Approximate values from a learned model (not first-principles results)

Calculations on orthorhombic Y2ZnSiGe (Pmmn) with ML-DFT (r2SCAN) yield an ε2^inter(3 eV) of 11.7. Calculations on tetragonal Pd5ZnAl2 (I4/mmm) with ML-DFT (r2SCAN) yield an ε2^inter(3 eV) of 8.6. With ML-DFT (r2SCAN), we obtain for Hf6Al9In2AgAu12 (P4/mmm) an ε2^inter(3 eV) of 14.0. With ML-DFT (r2SCAN), we obtain for orthorhombic Y3Ag4Si4 (Immm) an ε2^inter(3 eV) of 15.5.